Estimates for ideal, clean interfaces

crystal & method & remark & interfacial work of separation [J/m²] \\
\hline
Ti$_5$Se$_4$ (100)/SrPd$_5$ (0001) interface & estimated r2SCAN+rVV10 & - & 2.04 \\
Dy (0001)/Cu$_2$ZnSiS$_4$ (010) interface & estimated r2SCAN+rVV10 & this method failed a lab check: work of separation & 1.92 \\
Cu$_3$Au (111) bonded to ScN (001) & estimated r2SCAN+rVV10 & this method failed its lab check & 1.45 \\
Pt (100)/TiO$_2$ (101) (P4$_2$/mnm) interface & estimated r2SCAN+rVV10 & this method failed a lab check: work of separation & 1.6 \\
Fm-3m Au(110) on Fm-3m AgBr(100) & estimated r2SCAN+rVV10 & this method failed a lab check: work of separation & 1.19 \\
TiSe$_2$ (0001)/TaNi$_2$ (110) interface & estimated r2SCAN+rVV10 & - & 1.74 \\
Nb$_3$Au (110)/Pd$_2$B (101) interface & estimated r2SCAN+rVV10 & - & 4.09 \\
I4/mcm Ta5Si3(101) on Cmcm YGe(001) & estimated r2SCAN+rVV10 & - & 2.7 \\
CoGe (110)/La$_2$O$_2$S (0001) interface & estimated r2SCAN+rVV10 & this method failed a lab check: work of separation & 0.99 \\
HgF$_2$ (110)/Si (100) interface & estimated r2SCAN+rVV10 & - & 4.18 \\
Fe$_3$Al$_2$Si$_4$ (001)/Na$_2$PtO$_2$ (011) interface & estimated r2SCAN+rVV10 & this method failed a lab check: work of separation & 1.2 \\
In (110)/B (01$\bar{1}$2) interface & estimated r2SCAN+rVV10 & this method failed a lab check: work of separation & 2.22 \\
Im-3m Na(100) on C2/m NbSb2(20-1) & estimated r2SCAN+rVV10 & - & 1.1 \\
CsAu (110)/Ge (100) interface & estimated r2SCAN+rVV10 & - & 1.14 \\
TaO$_2$ (110)/SrF$_2$ (110) interface & estimated r2SCAN+rVV10 & this method failed a lab check: work of separation & 1.06 \\
Ni$_2$Si (101)/Ag$_5$SbS$_4$ (110) interface & estimated r2SCAN+rVV10 & this method failed a lab check: work of separation & 1.87 \\
Sr (001) bonded to MoB$_2$ (01$\bar{1}$2) & estimated r2SCAN+rVV10 & this method has passed no lab check, and failed one on pairs that react & 2.05 \\
Pm-3m NbO(100) on Cmcm TiSi2(001) & estimated r2SCAN+rVV10 & - & 3.4 \\
Mo$_2$GaC (0001)/Fe (110) interface & estimated r2SCAN+rVV10 & - & 5.47 \\
P63/mmc SrIn2P2(0001) on R-3m CuCrO2(1-102) & estimated r2SCAN+rVV10 & - & 1.12 \\
Pm-3m HoRh(100) on P-3m1 La2O3(0001) & estimated r2SCAN+rVV10 & this method failed a lab check: work of separation & 1.59 \\
Nb$_3$B$_4$ (001)/Pt (111) interface & estimated r2SCAN+rVV10 & - & 5.43 \\
Si (100)/Cu$_3$TaS$_4$ (100) interface & estimated r2SCAN+rVV10 & - & 0.81 \\
Ac (111)/Mg$_2$Ge (111) interface & estimated r2SCAN+rVV10 & this method failed a lab check: work of separation & 1.19 \\
RuAs$_2$ (001)/Sr$_2$TiO$_4$ (110) interface & estimated r2SCAN+rVV10 & - & 1 \\
Cmcm VB(010) on Pnma PtSi(100) & estimated r2SCAN+rVV10 & - & 4.24 \\
Cmcm Zr3AlN(010) on P-31c Ti6O(0001) & estimated r2SCAN+rVV10 & - & 3.79 \\
V$_3$S (110)/Ta$_4$AlC$_3$ (0001) interface & estimated r2SCAN+rVV10 & - & 3.63 \\
Nb$_3$Si (100)/Zn (0001) interface & estimated r2SCAN+rVV10 & - & 2.92 \\
Mn$_2$Au (110)/FeAl$_3$Si$_2$ (110) interface & estimated r2SCAN+rVV10 & - & 2.68 \\
Pbcn W2C(101) on Fm-3m Rh2P(111) & estimated r2SCAN+rVV10 & - & 3.85 \\
Bi$_2$OS$_2$ (001)/tetragonal GeO$_2$ (100) interface & estimated r2SCAN+rVV10 & - & 0.42 \\